According to ML-r2SCAN+rVV10 with HSE06 band edges, anti-ThCr2Si2-type Gd<sub>2</sub>BiO<sub>2</sub>(001) on top of tetragonal AlInP<sub>2</sub>(001) [zincblende (100)] (remark: this method failed a lab check; 4f levels left out) has an electron barrier of 0.91 eV.

At the ML-r2SCAN+rVV10 with HSE06 band edges level, monoclinic NbAs<sub>2</sub>(001) on top of orthorhombic SrSnO<sub>3</sub>(001) (remark: this method failed a lab check) shows an electron barrier of -0.05 eV.

At the ML-r2SCAN+rVV10 with HSE06 band edges level, Pnma Cr3C2(100) on P-3m1 Ba3MgNb2O9(11-20) (remark: this method failed a lab check) shows an electron barrier of 0.33 eV.

At the ML-r2SCAN+rVV10 with HSE06 band edges level, rock-salt NbN(100) on top of cubic ZnAl<sub>2</sub>O<sub>4</sub>(100) (remark: this method failed a lab check) shows an electron barrier of 2.17 eV.

At the ML-r2SCAN+rVV10 with HSE06 band edges level, orthorhombic CuSe<sub>2</sub>(010) on top of orthorhombic Pb<sub>3</sub>O<sub>4</sub>(110) (remark: this method failed a lab check) shows an electron barrier of 0.79 eV.

At the ML-r2SCAN+rVV10 with HSE06 band edges level, rock-salt NbN(100) on top of trigonal SnS<sub>2</sub>(0001) (remark: this method failed a lab check) shows an electron barrier of 0.44 eV.

According to ML-r2SCAN+rVV10 with HSE06 band edges, P63/m Nb3Se4(10-10) on Fddd SrN6(011) (remark: this method failed a lab check) has an electron barrier of 1.75 eV.

At the ML-r2SCAN+rVV10 with HSE06 band edges level, hexagonal C(0001) on top of cubic Cs<sub>2</sub>TeCl<sub>6</sub>(111) (remark: this method failed a lab check) shows an electron barrier of 1.07 eV.

At the ML-r2SCAN+rVV10 with HSE06 band edges level, α-Co<sub>2</sub>Si(001) on top of antifluorite Na<sub>2</sub>Te(110), fit 2 (remark: this method failed a lab check) shows an electron barrier of 0.64 eV.

At the ML-r2SCAN+rVV10 with HSE06 band edges level, Fd-3m SrPd2(100) on P63mc AlN(10-10), fit 3 (remark: this method failed a lab check) shows an electron barrier of 3.13 eV.

At the ML-r2SCAN+rVV10 with HSE06 band edges level, MAX-phase Zr<sub>2</sub>InN(0001) on top of orthorhombic Ag<sub>2</sub>SiO<sub>3</sub>(001) (remark: this method failed a lab check) shows an electron barrier of 0.27 eV.

At the ML-r2SCAN+rVV10 with HSE06 band edges level, tetragonal Zr<sub>5</sub>Te<sub>4</sub>(100) on top of cubic SiGe(110) (remark: this method failed a lab check) shows an electron barrier of 0.80 eV.

According to ML-r2SCAN+rVV10 with HSE06 band edges, I41md NbP(001) on Ibam Ba2ZnSb2(011) (remark: this method failed a lab check) has an electron barrier of 0.26 eV.

According to ML-r2SCAN+rVV10 with HSE06 band edges, cubic ScPt(110) on top of tetragonal BaTe<sub>3</sub>(100) (remark: this method failed a lab check) has an electron barrier of 0.74 eV.

At the ML-r2SCAN+rVV10 with HSE06 band edges level, hexagonal WN(0001) on top of cubic VFeSb(110) (remark: this method failed a lab check) shows an electron barrier of 0.54 eV.

According to ML-r2SCAN+rVV10 with HSE06 band edges, P6/mmm SrPd5(10-10) on Fm-3m SrS(100) (remark: this method failed a lab check) has an electron barrier of 1.53 eV.

According to ML-r2SCAN+rVV10 with HSE06 band edges, CrB-type NiB(010) on top of wurtz-stannite AgCd<sub>2</sub>GaS<sub>4</sub>(100), fit 2 (remark: this method failed a lab check) has an electron barrier of 0.81 eV.

At the ML-r2SCAN+rVV10 with HSE06 band edges level, P42/mnm TaO2(110) on Pnma LaGaO3(100) (remark: this method failed a lab check) shows an electron barrier of 1.29 eV.

At the ML-r2SCAN+rVV10 with HSE06 band edges level, tetragonal TiAl<sub>3</sub>(101) on top of pyrochlore-type La<sub>2</sub>Zr<sub>2</sub>O<sub>7</sub>(110) (remark: this method failed a lab check) shows an electron barrier of 1.43 eV.

According to ML-r2SCAN+rVV10 with HSE06 band edges, orthorhombic AuSn<sub>4</sub>(010) on top of cubic YN(100) (remark: this method failed a lab check) has an electron barrier of -0.15 eV.

At the ML-r2SCAN+rVV10 with HSE06 band edges level, bct In(101) on top of cubic C(100) (remark: this method failed a lab check) shows an electron barrier of 4.35 eV.

According to ML-r2SCAN+rVV10 with HSE06 band edges, the Ti5Si4 (001)/K2PtCl4 (001) interface (remark: this method failed a lab check) has an electron barrier of 0.35 eV.

At the ML-r2SCAN+rVV10 with HSE06 band edges level, monoclinic Pt<sub>3</sub>Si(110) on top of trigonal CaMg<sub>2</sub>N<sub>2</sub>(0001) (remark: this method failed a lab check) shows an electron barrier of 2.44 eV.

According to ML-r2SCAN+rVV10 with HSE06 band edges, hexagonal WN(10-10) on top of tetragonal ThOTe(001) (remark: this method failed a lab check) has an electron barrier of 0.20 eV.

According to ML-r2SCAN+rVV10 with HSE06 band edges, rutile-type IrO<sub>2</sub>(100) on top of tetragonal AgAlSe<sub>2</sub>(101) (remark: this method failed a lab check) has an electron barrier of 1.54 eV.

At the ML-r2SCAN+rVV10 with HSE06 band edges level, Pm-3m HfAl3(100) on I4/mmm Ba2SnO4(001) (remark: this method failed a lab check) shows an electron barrier of 0.28 eV.

According to ML-r2SCAN+rVV10 with HSE06 band edges, hexagonal WN(10-10) on top of thortveitite-type In<sub>2</sub>Si<sub>2</sub>O<sub>7</sub>(010), fit 3 (remark: this method failed a lab check) has an electron barrier of 1.23 eV.

At the ML-r2SCAN+rVV10 with HSE06 band edges level, Cmcm NbB(010) on C2/c NdNbO4(010) (remark: this method failed a lab check; 4f levels left out) shows an electron barrier of 0.80 eV.

According to ML-r2SCAN+rVV10 with HSE06 band edges, orthorhombic Ag<sub>3</sub>Sn(100) on top of triclinic HfZrO<sub>4</sub>(001) [baddeleyite (001)], fit 2 (remark: this method failed a lab check) has an electron barrier of 1.47 eV.

At the ML-r2SCAN+rVV10 with HSE06 band edges level, P-3m1 Ag2F(10-10) on C2/c Nb2O5(100) (remark: this method failed a lab check) shows an electron barrier of 0.88 eV.

According to ML-r2SCAN+rVV10 with HSE06 band edges, cubic ScPd<sub>3</sub>(111) on top of trigonal BaMg<sub>2</sub>P<sub>2</sub>(10-11) (remark: this method failed a lab check) has an electron barrier of 0.33 eV.

At the ML-r2SCAN+rVV10 with HSE06 band edges level, B2 PrCd(110) on top of orthorhombic Si<sub>2</sub>N<sub>2</sub>O(110) (remark: this method failed a lab check; 4f levels left out) shows an electron barrier of 3.38 eV.